- Ru (101̄1)–ML ZrNCl interface: ML-r²SCAN+rVV10 with HSE06 band edges (remark: this method failed a lab check) Schottky barrier to the conduction band 0.08 eV
- Ta4Nb3Ni5PtW2 (P-1): ML-DFT-r2SCAN ω_p 2.92 eV